ML-r²SCAN predicts that Pd<sub>5</sub>MgAu (space group P4/mmm) has an absorption cross section per unit volume of a small sphere in water from 700 to 1350 nm of 4.89 μm²/μm³. ML-r²SCAN+U predicts that Co<sub>10</sub>Ge<sub>3</sub>O<sub>16</sub> (space group R-3m) has a vibrational free energy at 100 K of 64.4 meV per atom. ML-r²SCAN gives Pb2BiAlS5 (space group Cmc21) an estimated spin-orbit-corrected direct band-gap energy of 1.47 eV. ML-r²SCAN gives Y<sub>2</sub>Re<sub>3</sub>In (space group R-3m) an unscreened intraband plasma energy of 3.60 eV. ML-r²SCAN with spin–orbit coupling gives Li<sub>3</sub>TlNd<sub>2</sub>O<sub>6</sub> (space group C2/m) a conduction band spin splitting parameter α<sub>c</sub> of 0.0000 eV Å. ML-r²SCAN gives La<sub>3</sub>YAl<sub>2</sub> (space group P4/mmm) an electronic DOS g(E<sub>F</sub>) of 0.70 per eV per atom. ML-r²SCAN+rVV10 predicts that a film of tetragonal Sn(100) on monoclinic BiSe<sub>2</sub>(100) has an interface dipole (ID) of -0.93 eV. ML-HSE gives CaMg2TiMnF11 (space group P4/nmm) an α<sub>e</sub> of 13.0 Å³ per formula unit.